{"compound": "CsTlSnSe3", "space_group": "C2/m", "method": "ML-r2SCAN+rVV10", "elastic stiffness constant C66 [GPa]": 5.9}
{"compound": "BaScGa2Ge", "space_group": "Imm2", "method": "ML-r²SCAN", "elastic stiffness constant C66 [GPa]": 40.0}
{"compound": "Hf3Nb6Si2Sb4", "space_group": "P-4m2", "method": "ML-r²SCAN", "elastic stiffness constant C66 [GPa]": 78.6}
{"compound": "tantalum diphosphide", "space_group": "P2_1/c", "method": "ML-r²SCAN", "elastic stiffness constant C66 [GPa]": 121.6}
{"compound": "B2Se5", "space_group": "C2/m", "method": "ML-r2SCAN+rVV10", "elastic stiffness constant C66 [GPa]": 14.7}
{"compound": "CuRu3Al", "space_group": "Cmcm", "method": "ML-r²SCAN", "elastic stiffness constant C66 [GPa]": 129.3}
{"compound": "ordered TaTe1.5Se1.5Mo", "space_group": "Pnnm", "method": "ML-r2SCAN+rVV10", "elastic stiffness constant C66 [GPa]": 19.2}
{"compound": "Sc5Ag4Zn", "space_group": "P4/mmm", "method": "ML-r²SCAN", "elastic stiffness constant C66 [GPa]": 53.3}